Properties predicted by machine learning for materials that may not exist.

We ran ML-HSE06 + SOC on GaAs0.125Sb0.875/In0.5625Al0.125Ga0.3125As0.25Sb0.75 on GaSb(110) (remark: this method failed a lab check) and found that its CBO (second layer − the first layer) is -0.01 eV.
When the interface of InP with Cd0.25Zn0.75Se, (001) orientation, at the in-plane lattice constant of In0.375Ga0.625Sb is calculated with ML-HSE06 + SOC (remark: this method failed a lab check), the CBO (second layer − the first layer) is 0.15 eV.
When GaSb/In0.625Al0.375As0.8125Sb0.1875 on GaAs(001) is calculated with ML-HSE06 + SOC (remark: this method failed a lab check), the CBO (second layer − the first layer) is -0.26 eV.
We ran ML-HSE06 + SOC on the interface of In0.4375Ga0.5625As0.625P0.375 with Si0.90625Sn0.09375, (001) orientation, at the in-plane lattice constant of Si0.25Ge0.75 (remark: this method failed a lab check) and found that its CBO (second layer − the first layer) is -0.26 eV.